Within ML-DFT (r2SCAN), a-Ni50Ta27Mg18P5 (remark: a learned potential made the glass) is found to have a formation energy of -0.16 eV per atom.
amorphous Zn53Si29Co10Ge8 oxide was studied in ML-r²SCAN+rVV10 (remark: a learned potential made the glass), where its formation energy equals -2.14 eV per atom.
non-crystalline 54.5Y2O3·27.3Al2O3·18.2SiO2 was studied in ML-r²SCAN+rVV10 (remark: a learned potential made the glass), where its formation energy equals -3.60 eV per atom.
Within ML-r²SCAN+rVV10, amorphous Ni55P29Nb16 oxide (remark: a learned potential made the glass) is found to have a formation energy of -2.26 eV per atom.
amorphous B81Mg16Fe3 oxide was studied in ML-r²SCAN+rVV10 (remark: a learned potential made the glass), where its formation energy equals -2.60 eV per atom.
non-crystalline Si8C72H20 (at.%, density 1.864 g/cm³) was studied in ML-r²SCAN+rVV10 (remark: a learned potential made the glass), where its formation energy equals 0.35 eV per atom.
amorphous Mo55Te30Nb15 oxide was studied in ML-r²SCAN+rVV10 (remark: a learned potential made the glass), where its formation energy equals -2.04 eV per atom.
a-Co40Fe39B21 was studied in ML-DFT (r2SCAN) (remark: a learned potential made the glass), where its formation energy equals 0.01 eV per atom.
Within ML-DFT (r2SCAN), a-Ta71Sr16W13 (remark: a learned potential made the glass) is found to have a formation energy of 0.39 eV per atom.
Within ML-r²SCAN+rVV10, amorphous Zn60Mg23In17 oxide (remark: a learned potential made the glass) is found to have a formation energy of -1.85 eV per atom.
amorphous Cu83Al11Ti6 oxide was studied in ML-r²SCAN+rVV10 (remark: a learned potential made the glass), where its formation energy equals -1.53 eV per atom.
Within ML-r²SCAN+rVV10, non-crystalline 36.7GeO2·36.7ZrO2·15.8B2O3·10.8La2O3 (remark: a learned potential made the glass) is found to have a formation energy of -2.86 eV per atom.
non-crystalline Ge31Sb27Se18S24 was studied in ML-r²SCAN+rVV10 (remark: a learned potential made the glass), where its formation energy equals -0.08 eV per atom.
non-crystalline Si0.6Al0.4O0.086N1.143 was studied in ML-r²SCAN+rVV10 (remark: a learned potential made the glass), where its formation energy equals -1.32 eV per atom.
Within ML-r²SCAN+rVV10, non-crystalline Ga21Se79 (remark: a learned potential made the glass) is found to have a formation energy of -0.25 eV per atom.
Within ML-r²SCAN+rVV10, non-crystalline Ge3Sb77Te20 (remark: a learned potential made the glass) is found to have a formation energy of 0.10 eV per atom.